Estimates, from a fitted model

Columns: ML-estimated formation enthalpy [eV/atom]; ML-estimated rigidity modulus [gigapascals]
Si5Ag4O12, -2.25 25.2
Ni3Mg, -0.16 58
NaCe2O6, -2.90 46.6
Ta5Mo, -0.08 76
Mg2SiAg2SeO8, -1.91 40.4
NiPt3, -0.05 84
TbBH2FeO5, -2.30 45.7
Zn2Se3O8, -1.21 19.4